Within ML-r2SCAN, a NbPd3 contact on Ga2AsP(110) is found to have an interfacial energy σ of 0.56 J/m².

Within ML-r2SCAN, an ErH2 contact on InAlP2(001) is found to have an interfacial energy σ of -0.38 J/m².

a Pt2Si contact on AlN(10-10) was studied in ML-r2SCAN, where its interfacial energy σ equals 1.90 J/m².

Within ML-r2SCAN, an Yb3Ge5 contact on AlN(10-10) is found to have an interfacial energy σ of 1.95 J/m².